Machine-learning estimates, not calculations

C40 TaGe2 (0001)/hexagonal Nb4AlC3 (0001) interface by ML-predicted r2SCAN+rVV10 => work of separation 4.3 J/m²
Cd (0001)/W-terminated W2B (001) by ML-predicted r2SCAN+rVV10 (remark: this method has passed no lab check, and failed one on pairs that react) => work of separation 2.6 J/m²